A fitted model's guesses for real and hypothetical materials (not simulated directly)

When Sc2SnAt2 (R-3m) is calculated with ML-r²SCAN+rVV10, the ΔEf is -0.96 eV atom⁻¹.

We ran ML-r²SCAN+rVV10 on the ScI3 bilayer (remark: this method failed a lab check) and found that its W_sep is 0.188 J/m^2.

We ran ML-r²SCAN on Cs2FeSnF6 (P1) and found that its average electron effective mass is 1.66 m0.

When the vanadium–zinc anti-site defect pair in ZnV2Ga4 (I4/mmm) (charge: 0) is calculated with ML-r²SCAN, the E_f (close antisite pair) is 1.63 eV.

We ran ML-HSEsol on ZnMnGa4Se8 (C2) and found that its ion-clamped dielectric constant is 6.43.

When P42/mnm ZnF2(100) on Fm-3m MgO(100) is calculated with ML-r²SCAN+rVV10 with HSE06 band edges, the hole barrier from ZnF2 into MgO is -2.40 eV.

When the cubic SrSe(100)/tetragonal InGaP2(100) [zincblende (110)] heterointerface is calculated with ML-r²SCAN+rVV10 with HSE06 band edges, the hole barrier from SrSe into InGaP2 is -0.58 eV.

When BaY2MgO5 (Immm) is calculated with ML-HSE, the predicted band gap is 4.49 eV.